Compound & Space group & Case & Theory & Remark & Result \\
\hline
1L-WS₂ in contact with Bi(0001) & - & - & ML-r2SCAN+rVV10 & - & rigid work of separation 0.28 J m-2 \\
tetragonal ScPO₄(110)/trigonal BaMg₂As₂(0001) heterostructure & - & - & ML-r2SCAN+rVV10 with HSE06 band edges & - & band offset VBM(film) − VBM(substrate) -4.93 eV \\
amorphous Y45Al31Si17Ti7 oxide & - & - & ML-r2SCAN & a learned potential made the glass & ΔE_form -3.41 eV per atom \\
CaAu₂C₂Ga & P3̄m1 & - & ML-r2SCAN & - & E_f -0.28 eV per atom \\
cubic BaZrO₃(100) with a WC-type MoP(101̄1) overlayer & - & - & ML-r2SCAN+rVV10 with HSE06 band edges & this method failed a lab check & Schottky barrier to the conduction band 1.52 eV \\
Hg₂MgSiS₄ & Pc & - & ML-r2SCAN+rVV10 & without LO-TO splitting & maximum zone-center phonon frequency (no LO-TO splitting) 524 cm⁻¹ \\
Ca₂Pd(SeO₃)₃ & P1̄ & - & ML-r2SCAN and HSE06 & - & static εr 7.2 \\
LiNbO2 & R3m & F on O's site & ML-r2SCAN with HSE06 band edges & further charges may be stable & (0/+) level relative to the valence band maximum 1.30 eV \\
Ta₂O₅(110) covered by Pt₃Sn(111) & - & - & ML-r2SCAN+rVV10 with HSE06 band edges & - & Schottky barrier to the conduction band 2.31 eV \\
InNb₆Te₈ & P6̄ & (101̄0) facet & ML-RPBE & - & H adsorption energy (RPBE) -0.90 eV \\
Li₃CdBiO & Cmcm & - & ML-r2SCAN+rVV10 & - & bulk modulus K 41.3 GPa \\
CdTe & P63mc & interstitial Te & ML-DD-RSH-CAM & further charges may be stable & (0/+) level relative to the valence band maximum 0.53 eV \\